monoclinic FeMgF5 [C2/c], (10-1) facet by ML-r2SCAN+U => ionization potential 8.89 eV
tetragonal MgAs2 [P41212], (100) facet by ML-r2SCAN => ionization potential 4.74 eV
rhombohedral Al4Ca3Ba3Ge6O24 [R3m], (01-15) facet by ML-r2SCAN+rVV10 => ionization potential 5.88 eV
monoclinic C8H4N2S2 [P21/c], (100) facet by ML-r2SCAN => ionization potential 5.43 eV
AgLaCl4 [P2/c], (100) surface by ML-r2SCAN => ionization potential 7.09 eV
tetragonal Al2GeSe [I-42d], (110) facet by ML-r2SCAN => ionization potential 5.19 eV
orthorhombic Si2Sn7RuPt2O24 [Pmn21], (210) facet by ML-r2SCAN => ionization potential 6.47 eV
LiCdF3 [R3c], (0001) surface by ML-r2SCAN => ionization potential 8.20 eV
rhombohedral CdBeSeS [R3m], (11-20) facet by ML-r2SCAN => ionization potential 5.96 eV
trigonal InYP2 [P3m1], (11-20) facet by ML-r2SCAN => ionization potential 4.74 eV
orthorhombic TlKS [Pnma], (210) facet by ML-PBEsol => ionization potential 3.77 eV
orthorhombic Be3ZnO4 [Cmmm], (100) facet by ML-r2SCAN => ionization potential 6.10 eV
triclinic C10H10O3 [P-1], (10-1) facet by ML-r2SCAN => ionization potential 5.38 eV
Ag4Mg(CN2)4F2 [P21/c], (100) surface by ML-r2SCAN => ionization potential 6.04 eV
monoclinic TeSe2O6 [P21/c], (100) facet by ML-r2SCAN => ionization potential 6.64 eV
orthorhombic TiO2 [Pnma], (101) facet by ML-r2SCAN => ionization potential 8.00 eV
monoclinic V4NiCuO12 [C2], (100) facet by ML-r2SCAN+U => ionization potential 8.16 eV
orthorhombic BiCdCu2S3Br [Pmn21], (010) facet by ML-r2SCAN => ionization potential 5.21 eV
orthorhombic Er3N2SeBr [Pnma], (100) facet by ML-r2SCAN+D4 (remark: 4f levels left out) => ionization potential 5.31 eV
tetragonal Mg2SeS [P-4m2], (112) facet by ML-r2SCAN => ionization potential 6.49 eV
monoclinic CN9S [P21/c], (100) facet by ML-r2SCAN+rVV10 => ionization potential 7.06 eV
Be2CdTeS2 [Cmc21], (100) surface by ML-r2SCAN+rVV10 => ionization potential 6.21 eV
tetragonal CsNaS2H2 [I4/m], (310) facet by ML-r2SCAN => ionization potential 4.85 eV
triclinic C15H9BrCrO3 [P-1], (10-2) facet by ML-r2SCAN+rVV10 => ionization potential 5.38 eV
trigonal Cd2SrF6 [P-31m], (0001) facet by ML-r2SCAN+U => ionization potential 7.86 eV
MgSiS3 [Pbca], (010) surface by ML-r2SCAN => ionization potential 6.48 eV
rhombohedral TaLiN2 [R-3m], (01-18) facet by ML-r2SCAN+rVV10 => ionization potential 5.09 eV
monoclinic MnNiY2O6 [P21/c], (111) facet by ML-r2SCAN => ionization potential 6.03 eV
orthorhombic Be3Mg2SrSi6N12 [Fdd2], (010) facet by ML-r2SCAN => ionization potential 4.87 eV
triclinic Sc(OH)I2·5H2O [P-1], (01-1) facet by ML-r2SCAN+rVV10 => ionization potential 6.11 eV
monoclinic Mg3BrCl5 [C2/m], (10-1) facet by ML-r2SCAN+rVV10 => ionization potential 7.72 eV
orthorhombic GaScN2 [Pmc21], (110) facet by ML-r2SCAN => ionization potential 4.68 eV